Approximate values from a learned model (not first-principles results):

[ML-r²SCAN+rVV10] P-3m1 MgBr2(0001) on P31c Si3N4(10-10) (remark: this method failed a lab check): work of separation = 0.4 J/m²
[ML-r²SCAN+rVV10] orthorhombic Sr2Ge(100) covered by tetragonal Zr3Si(100) (remark: this method failed a lab check): work of separation = 1.8 J/m²
[ML-r²SCAN+rVV10] Fm-3m TiN(100) on Pmmn Ag3Sn(001) (remark: this method failed a lab check): work of separation = 1.1 J/m²
[ML-r²SCAN+rVV10] rhombohedral CdCl2(0001) covered by rhombohedral Cs2O(10-14), lattice match 2 (remark: this method failed a lab check): work of separation = 0.3 J/m²
[ML-r²SCAN+rVV10] P21/c La2SiO5(010) on I-42d AgInS2(110) (remark: this method failed a lab check): work of separation = 0.9 J/m²
[ML-r²SCAN+rVV10] rhombohedral MoS2(0001) covered by tetragonal CaWO4(101) (remark: this method failed a lab check): work of separation = 0.3 J/m²
[ML-r²SCAN+rVV10] Fm-3m HfN(100) on Fd-3m Si(110), fit 2 (remark: this method failed a lab check): work of separation = 2.3 J/m²
[ML-r²SCAN+rVV10] tetragonal CuAlTe2(103) covered by tetragonal Ti5Te4(110), lattice match 4 (remark: this method failed a lab check): work of separation = 0.6 J/m²